Machine-learning estimates, not calculations

ordered Hf₀.₅Zr₀.₅O₂ (Pc), Re_Hf–N_O center, ordered alloy; surrogate hybrid DFT (HSE06); pair binding energy (N_O⁻¹ + Re_Hf⁺² ⇌ (N_O-Re_Hf)⁺¹, energy released on pairing) 1.24 eV
β-silicon nitride (P6₃/m), Nᵢ–Y_Si center; estimated hybrid DFT (HSE06); pair binding energy (Y_Si⁻¹ + Nᵢ⁰ ⇌ (Y_Si-Nᵢ)⁻¹, energy released on pairing) 0.6 eV
wurtzite GaN (P63mc), B on Ga's site next to interstitial Fe; surrogate hybrid DFT (HSE06); pair binding energy (B_Ga⁰ + Feᵢ⁺² ⇌ (B_Ga-Feᵢ)⁺², energy released on pairing) 1.29 eV
zinc-blende indium phosphide, Liᵢ–S_P center; ML-hybrid DFT (HSE06); pair binding energy (S_P⁺¹ + Liᵢ⁺¹ ⇌ (S_P-Liᵢ)⁺², energy released on pairing) -0.44 eV
ferroelectric orthorhombic hafnium oxide, Lu_Hf–Cd_Hf center; estimated hybrid DFT (HSE06); pair binding energy (neutral defects, energy released on pairing) 0.75 eV
theta-alumina, Hᵢ–I_O center; estimated hybrid DFT (HSE06); pair binding energy (I_O⁺¹ + Hᵢ⁺¹ ⇌ (I_O-Hᵢ)⁺², energy released on pairing) -0.17 eV
2H-tungsten disulfide, Zn_W–C_W center; estimated hybrid DFT (HSE06); pair binding energy (C_W⁰ + Zn_W⁰ ⇌ (C_W-Zn_W)⁰, energy released on pairing) 0.8 eV
silicon-I, Al_Si–Ag_Si center; ML-predicted hybrid DFT (HSE06); pair binding energy (Ag_Si⁺¹ + Al_Si⁻¹ ⇌ (Ag_Si-Al_Si)⁰, energy released on pairing) 1.21 eV
hexagonal lanthanum oxide, Sb_La–Hf_La center; surrogate hybrid DFT (HSE06); pair binding energy (Fermi level in the middle of the gap, energy released on pairing) 0.25 eV
rock-salt magnesium oxide, Ti_Mg–Ti_Mg center; ML-hybrid DFT (HSE06); pair binding energy (Ti_Mg⁰ + Ti_Mg⁰ ⇌ (Ti_Mg-Ti_Mg)⁰, energy released on pairing) 0.35 eV
Si2N2O (Cmc21), Ge on Si's site next to I on N's site; ML-estimated hybrid DFT (HSE06); pair binding energy (Ge_Si⁻² + I_N⁰ ⇌ (Ge_Si-I_N)⁻², energy released on pairing) 1.33 eV
rutile titanium dioxide, Ca_Ti–Ca_Ti center; ML-estimated hybrid DFT (HSE06); pair binding energy (Ca_Ti⁰ + Ca_Ti⁰ ⇌ (Ca_Ti-Ca_Ti)⁰, energy released on pairing) 0.54 eV
h-boron nitride, Coᵢ–B_N center; ML-hybrid DFT (HSE06); pair binding energy (Fermi level in the middle of the gap, energy released on pairing) 2.49 eV
2H-MoS2 (P63/mmc), P on S's site next to interstitial Mn; surrogate hybrid DFT (HSE06); pair binding energy (neutral defects, energy released on pairing) 2.08 eV
CuAu-I ordered In₀.₅Ga₀.₅As, O_As–La_In center, ordered alloy; estimated hybrid DFT (HSE06); pair binding energy (La_In⁰ + O_As⁺¹ ⇌ (La_In-O_As)⁺¹, energy released on pairing) 0.71 eV
IGZO (P2/m), Te_O–Mn_Ga center, ordered alloy; ML-hybrid DFT (HSE06); pair binding energy (Mn_Ga⁺² + Te_O⁺² ⇌ (Mn_Ga-Te_O)⁺⁴, energy released on pairing) -0.08 eV
monoclinic zirconia, V_Zr–Ga_Zr center; ML-predicted hybrid DFT (HSE06); pair binding energy (Ga_Zr⁻¹ + V_Zr⁰ ⇌ (Ga_Zr-V_Zr)⁻¹, energy released on pairing) 0.65 eV
w-aluminum nitride, Liᵢ–Be_Al center; ML-predicted hybrid DFT (HSE06); pair binding energy (Fermi level at the conduction band minimum, energy released on pairing) 1.03 eV
β-gallium oxide, Mnᵢ–Ti_Ga center; ML-estimated hybrid DFT (HSE06); pair binding energy (Ti_Ga⁺¹ + Mnᵢ⁺² ⇌ (Ti_Ga-Mnᵢ)⁺³, energy released on pairing) -0.86 eV
bromellite (beryllium oxide), Liᵢ–Fᵢ center; ML-predicted hybrid DFT (HSE06); pair binding energy (Fᵢ⁰ + Liᵢ⁺¹ ⇌ (Fᵢ-Liᵢ)⁺¹, energy released on pairing) 0.32 eV
alpha-quartz silica (P3₂21), Y_Si–Al_Si center; estimated hybrid DFT (HSE06); pair binding energy (neutral defects, energy released on pairing) 1.17 eV
zinc-blende gallium antimonide (F-43m), Hᵢ–Ca_Ga center; ML-estimated hybrid DFT (HSE06); pair binding energy (Fermi level at the valence band maximum, energy released on pairing) 0.6 eV
tetragonal strontium titanate (I4/mcm), Fᵢ–Ga_Sr center; ML-predicted hybrid DFT (HSE06); pair binding energy (neutral defects, energy released on pairing) 2.82 eV
rutile tin dioxide (P4₂/mnm), Mg_Sn–Ge_Sn center; ML-estimated hybrid DFT (HSE06); pair binding energy (Ge_Sn⁰ + Mg_Sn⁰ ⇌ (Ge_Sn-Mg_Sn)⁰, energy released on pairing) 0.45 eV